Task: estimate the ML-r²SCAN result for Cs6PuZr2F18 [P1].
Answer: energy separation to the next valence band of the same spin 0.06 eV